tetragonal hafnium oxide (100)/CZTS(001) / ML-r2SCAN+rVV10 / closest atomic contact across the interface 1.9 Å
V2Mo (I4/mmm) / ML-r2SCAN meta-GGA / second-order elastic constant C13 149 GPa
hexagonal boron nitride (0001)/MgO2H2(0001) / ML-r2SCAN+rVV10 / interfacial dipole shift 0.1 eV
O7H6CuN5 (P2_1/c) / ML-r2SCAN+SOC / conduction-electron spin splitting 0 meV
La2Ni3Ge (P-6m2) / ML-r2SCAN meta-GGA / A^U 0.5
Ga5TiO9F (C2/m) / ML-r2SCAN meta-GGA / estimated direct band gap 3.1 eV
interface of In0.125Ga0.875As0.25Sb0.75 with Al0.3125Ga0.6875Sb, pseudomorphic on InAs0.4375P0.5625(001) / ML-HSE06+SOC / estimated band gap Eg of Al0.3125Ga0.6875Sb 1.0 eV
MgIn5K8 (C2) / ML-r2SCAN+rVV10 / second-order elastic constant C66 6 GPa
K4SiPtF12 (P2_1/c) / ML-r2SCAN+SOC / conduction-electron spin splitting 0 meV
CuPt4Rh (Immm) / ML-r2SCAN meta-GGA / compressional wave velocity 4.5 km/s
Ba4YIr3O12 (C2/m) / ML-r2SCANh / V/N 15 Å³/atom
rhombohedral alumina(01-12) with a CaMg2As2(10-11) overlayer, lattice match 2 / ML-r2SCAN+rVV10 with HSE06 band edges / CBO (CaMg2As2 relative to Al2O3) -2.3 eV
ordered AlSb0.25As0.75 (P-1), As vacancy (V_As), under the most favorable growth conditions for the defect / ML-r2SCAN+rVV10 with HSE06 band edges (remark: further charges may be stable) / formation energy (charge +2, Fermi level at VBM) 2.1 eV
LaHfZn6Ge3 (P-62m) / ML-r2SCAN meta-GGA / optical absorption per unit volume of a small spherical particle in water between 700 and 1350 nm 3.0 μm²/μm³
MnCoAs2O7 (P1) / ML-HSE06 hybrid DFT / estimated direct band gap 3.3 eV
SrSi4O9 (P321), interstitial Si (Si_i) / ML-r2SCAN with HSE06 band edges (remark: further charges may be stable) / acceptor level (0/-1) below Ec 1.5 eV